Surrogate-model predictions

1. Pnma Co2Si(100) on P4132 Ta3Al2C(100): ML-r²SCAN+rVV10 W_sep 5.91 J/m^2
2. tetragonal BaNb4O6(100)/fcc Cu(100): ML-r²SCAN+rVV10 W_sep 2.29 J/m^2
3. Al3Sc(111) on W-ended WC(0001) (tungsten carbide structure): ML-r²SCAN+rVV10 (remark: this method has passed no lab check, and failed one on pairs that react) W_sep 4.02 J/m^2
4. P6/mmm YSi2(11-20) on Pm-3m ScPt3(110): ML-r²SCAN+rVV10 W_sep 3.75 J/m^2